According to ML-r²SCAN, orthorhombic Zr2Ni3P3(110) in Pnma has a WF of 4.14 eV.